Machine-learning estimates, not calculations

NbIr(101) covered by TiSe₂(0001) by ML-predicted r²SCAN+rVV10 → W_sep 1.66 J/m^2